* Ca3(AsO4)2 (P-1): ML-DD-r2SCANH predicted electronic band gap 7.62 eV
* amorphous 62.3TiO2–29.9Al2O3–7.8ZrO2 (mol%): ML-r2SCAN with HSE06's shift (remark: a learned potential made the glass; this method failed a lab check) predicted Tauc optical gap 4.20 eV
* amorphous As59Ge8Se33: ML-r2SCAN+D3 (remark: a learned potential made the glass) ΔE_f 0.02 eV/atom
* amorphous Co50Mo36B14: ML-r2SCAN (remark: a learned potential made the glass) ρ 9.19 g cm⁻³
* InGaS3 (Pnma), migration of the S vacancy, ion charge: -2, path: the easiest: ML-r2SCAN+rVV10 on a learned potential's paths diffusion energy barrier 1.10 eV
* Mn2VZn5Ni4 (R-3): ML-r2SCAN resistivity ρ at 300 K 32.4 μΩ·cm
* SnPd4Pt2 (C2/m): ML-r2SCAN bulk modulus K 194 GPa
* Zn4Tm6O12Te (100) (I-43m), from the bulk band edges: ML-HSE06 (remark: 4f levels left out) VBM depth below vacuum 5.65 eV
* InAlAs2(110) contacted by Y5Ge3: ML-r2SCAN γ_int -0.72 J m-2
* Li2Sm2Zn15 (R-3m): ML-r2SCAN free-carrier plasma frequency 4.12 eV
* NbBi2Sb (1-12) (P1): ML-r2SCAN+rVV10 work function 4.24 eV
* LaBiS3 (P21/m): ML-r2SCAN+rVV10 electron effective mass 0.62 m0